Estimates, from a fitted model

Each compound, then its ML-estimated a lattice parameter [nm]
Al4.7Zr0.3Mo (space group P6322) 0.571
AgNa₃Si₁₂Sn₂O₃₀ (space group P6/mcc) 0.91
In₂FeO₄ (space group Fd-3m) 0.87
CsNaEuNbS₅ (space group P4/nmm) 0.75
Sm₃AlCoS₇ (space group P6₃) 0.98
Ca3MnH12Se2O17 (space group P-62c) 0.85
BaGdAsO (space group P4/nmm) 0.435
FeNiAlGa (space group Fm-3m) 0.538
Rb₄Ge₂₃ (space group Pm-3n) 1.13
Li₃FeF₆ (space group I4/m) 0.67
As2Mo6Se6 (space group P63/m) 1.03
Na₂PdGe₂ (space group P-3m1) 0.562
LaNi₃Au (space group I4mm) 0.435
ZnHg(SeSN)₄ (space group I-4) 1.07
Ti(Fe3Ge2)2 (space group R-3m) 0.507
CaNa₈P₄ (space group I4/m) 0.94
TiSO (space group P213) 0.588
YNbSi (space group P4/nmm) 0.400
Ba2CoO2Cu1.95Nb1.98P0.02 (space group I4/mmm) 0.467
Ba2MgCu2 (space group P4/mbm) 0.84
Cr2(CS2)3 (space group R-3c) 0.84
As6GeSe10 (space group R-3m) 0.452
CaMg₄Si₃ (space group P4/mmm) 0.540
LaFe₁₀V₂ (space group I4/mmm) 0.87
LaSiTe₂ (space group R-3m) 0.565
Sc₂PtB₂Cu₅ (space group P4/mbm) 1.00
Ba₂Mo₃O₉ (space group Im-3) 0.71
MnAlFeRh (space group F-43m) 0.573
Nb3.59Al0.41 (space group Pm-3n) 0.66
SrMgBiF (space group P4/nmm) 0.451
Zr5Ta3S (space group P63/mcm) 0.86
Rb₂Re₂Se₅ (space group R-3c) 1.08